Surrogate-model predictions

We ran surrogate r2SCAN+rVV10 on Cmcm NbB(001) on Im-3m Nb(110) and found that its work per unit area to separate the interface into two free surfaces is 4.4 J/m^2.
When a CaF2(111)/Sr2ZnN2(001) junction is calculated with surrogate r2SCAN+rVV10, the work per unit area to separate the interface into two free surfaces is 0.4 J/m^2.
We ran surrogate r2SCAN+rVV10 on a Nb3Pt(110)/trigonal GeO2(01-11) junction (remark: this method failed a lab check: work of separation) and found that its work per unit area to separate the interface into two free surfaces is 3.8 J/m^2.
When a CoAl(110)/Sr2Nb5O9(001) junction is calculated with surrogate r2SCAN+rVV10, the work per unit area to separate the interface into two free surfaces is 2 J/m^2.